Rough figures, taken from calculations and perturbed at random

approximate HSE gives Nb on Hf's site next to interstitial O in monoclinic HfO2 (P21/c) a binding energy (positive if they attract) (between neutral defects) of 1.23 eV.
approximate HSE gives nitrogen at an interstitial site complexed with oxygen at an interstitial site (N_{i}–O_{i}) in diamond cubic silicon a binding energy (positive if they attract) (N_i(+1) + O_i(0) → N_i–O_i(+1)) of 2.23 eV.
approximate HSE predicts that interstitial vanadium diffusion in anatase titania (+5 charge state) has a migration barrier (in all three dimensions) of 1.82 eV.
approximate HSE predicts that oxygen-site nitrogen complexed with oxygen-site nitrogen (N_{O}–N_{O}) in theta-aluminium oxide has a binding energy (positive if they attract) (Fermi level at the conduction band's bottom) of -0.51 eV.
approximate HSE predicts that a carbon antisite on the silicon site complexed with a carbon antisite on the silicon site (C_{Si}–C_{Si}) in 3C-silicon carbide has a binding energy (positive if they attract) (C_Si(0) + C_Si(0) → C_Si–C_Si(0)) of -0.14 eV.
approximate HSE predicts that Be on C's site next to N on C's site in C (Fd-3m) has a binding energy (positive if they attract) (Be_C(-2) + N_C(+1) → Be_C–N_C(-1)) of 3.99 eV.
approximate HSE gives oxygen-site carbon complexed with hafnium-site gallium (C_{O}–Ga_{Hf}) in HZO (HfZrO4) (Pc) (ordered alloy phase) a transition level above valence band (+1/-3) of 3.48 eV.
approximate HSE predicts that zinc-site copper complexed with oxygen-site sulfur (Cu_{Zn}–S_{O}) in wurtzite zinc(II) oxide (P63mc) (remark: Cu_Zn–S_O can rearrange into a lower defect) has a binding energy (positive if they attract) (Cu_Zn(0) + S_O(0) → Cu_Zn–S_O(0)) of 0.95 eV.